Estimated by a model fitted to DFT

crystal  symmetry  case  functional  remark  result
wurtzite AlN  P63mc  Si on N's site next to interstitial N  ML-estimated HSE  shallow levels aren't counted  trap level E_t − E_v (+1/0) 2.55 eV
2H-WS2  P63/mmc  Nb on W's site next to Re on W's site  ML-predicted HSE  -  binding energy of the complex for neutral defects (isolated defects minus complex) 1.49 eV
AlAs  -  defect pair of Na at an interstitial site and Cl at an interstitial site  surrogate HSE  -  binding energy of the complex for (Clᵢ–Naᵢ)⁺² from Clᵢ⁺¹ + Naᵢ⁺¹ (isolated defects minus complex) -0.07 eV
A-La₂O₃  -  defect pair of the La vacancy and La-site C  ML-predicted HSE  -  binding energy of the complex for (C_La–V_La)⁰ from C_La⁺¹ + V_La⁻¹ (isolated defects minus complex) 0.82 eV
MgO  -  defect pair of Cr at an interstitial site and Mg-site Mn  estimated HSE  -  binding energy of the complex for (Mn_Mg–Crᵢ)⁺¹ from Mn_Mg⁰ + Crᵢ⁺¹ (isolated defects minus complex) 0.74 eV
In2O3  Ia-3  As migration by the vacancy mechanism, bixbyite, on In's site, paired with a vacancy of In, charge -1  surrogate HSE  -  migration barrier 2.64 eV
zinc-blende ZnS  -  defect pair of O at an interstitial site and Zn-site Ag  ML-estimated HSE  -  binding energy of the complex for (Ag_Zn–Oᵢ)⁻³ from Ag_Zn⁻¹ + Oᵢ⁻² (isolated defects minus complex) -0.82 eV
zircon (ZrSiO₄)  -  defect pair of Zr-site La and Si-site Ba  estimated HSE  shallow levels aren't counted  trap level E_t − E_v (+2/+1) 0.1 eV
rhombohedral LaAlO₃  -  Hf diffusing interstitially, q=+4  ML-estimated r²SCAN  -  migration barrier 2.74 eV
Si  -  vacancy-assisted diffusion of substitutional H on Si sites, q=-2  ML-predicted r²SCAN  -  migration barrier 1.73 eV
ZnO  -  defect pair of the Zn vacancy and Zn-site Ge  surrogate HSE  shallow levels aren't counted  trap level E_t − E_v (+2/+1) 0.01 eV
GaN  -  defect pair of Ga-site Re and Ga-site Be  ML-HSE  -  binding energy of the complex for neutral defects (isolated defects minus complex) 2.75 eV
cubic Y2O3  Ia-3  interstitial Li next to interstitial Ni  estimated HSE  -  binding energy of the complex for neutral defects (isolated defects minus complex) 0.37 eV
diamond-cubic Ge  Fd-3m  N on Ge's site next to Zn on Ge's site  surrogate HSE  -  binding energy of the complex for neutral defects (isolated defects minus complex) 1.72 eV
C  Fd-3m  Sb on C's site next to Si on C's site  surrogate HSE  -  binding energy of the complex for neutral defects (isolated defects minus complex) -2.56 eV
HfZrO4  Pc  Ca on Zr's site next to interstitial F, an ordered alloy  ML-estimated HSE  -  binding energy of the complex for Fermi energy at mid-gap (isolated defects minus complex) 0.25 eV
HfO2  Pca21  La on Hf's site next to Re on Hf's site  ML-HSE  -  binding energy of the complex for (La_Hf–Re_Hf)⁻⁶ from La_Hf⁻¹ + Re_Hf⁻⁵ (isolated defects minus complex) -0.28 eV
α-quartz SiO2  P3221  B on Si's site next to interstitial Cu  ML-estimated HSE  -  binding energy of the complex for neutral defects (isolated defects minus complex) 6.24 eV
wurtzite BeO  -  Pd diffusing interstitially, q=0  ML-predicted r²SCAN  -  migration barrier 0.75 eV
CaF2  Fm-3m  Pt migration by the interstitial mechanism, fluorite-type, charge +1  estimated r²SCAN  -  migration barrier 1.66 eV
CdTe  -  P diffusing interstitially, q=+1  ML-predicted r²SCAN  -  migration barrier 0.58 eV
rutile (TiO₂)  -  defect pair of Ti-site Zn and Ti-site In  ML-estimated HSE  shallow levels aren't counted  trap level E_t − E_v (0/-1) 0.49 eV
zinc-blende SiC  -  defect pair of Ni at an interstitial site and a C-on-Si antisite defect  ML-HSE  -  binding energy of the complex for (C_Si–Niᵢ)⁺¹ from C_Si⁰ + Niᵢ⁺¹ (isolated defects minus complex) 1.11 eV
theta-Al₂O₃  -  defect pair of Ni at an interstitial site and Al-site Ba  estimated HSE  shallow levels aren't counted  trap level E_t − E_v (+1/0) 2.94 eV